Rough figures, taken from calculations and perturbed at random.

Entry for a Nb–H defect pair (Nb_Ti–H_i) in rutile titanium dioxide (remark: sensitive to the host's soft mode): approximate DFT-HSE06 metastable charge-state transition level (+/0) under the CBM = 0.1 eV.
Approximate DFT-HSE06 | a C substitutional on O (CO) in baddeleyite (zirconia) | metastable charge-state transition level (2+/+) under the CBM | about 2.4 eV
The approximate DFT-HSE06 metastable charge-state transition level (3-/4-) under the CBM for a vacant O site (VO) in wurtzite beryllium oxide (P63mc, no. 186) (remark: some electrons of v_O(-4) may be the host's own; v_O(-4) has rearranged away from the named sites; v_O(-4) may not be converged; the host may rearrange around v_O(-4)) is 1.00 eV.
The metastable charge-state transition level (4+/3+) under the CBM that approximate DFT-HSE06 assigns to a N substitutional on O (NO) in monoclinic ordered Hf0.5Zr0.5O2 (Pc, no. 7, ordered alloy) is 4.74 eV.
For a Ti–vacancy defect pair (TiSi–VN) in beta-silicon nitride, we find the approximate DFT-HSE06 metastable charge-state transition level (2+/+) under the CBM to be 5.9 eV.
Based on approximate DFT-HSE06, the metastable charge-state transition level (-/2-) under the CBM for a P–vacancy defect pair (PSi–VZr) in zircon-type ZrSiO4 (remark: P_Si–v_Zr can rearrange into a lower defect) is estimated at 4.40 eV.
